HfS$_3$ (hafnium trisulphide) (space group Cmcm), substitutional fluorine on the sulfur site, growth conditions most conducive to defect formation by ML-r2SCAN+rVV10 with HSE06 band edges (remark: further charges may be stable) → defect formation energy at mid-gap 1.36 eV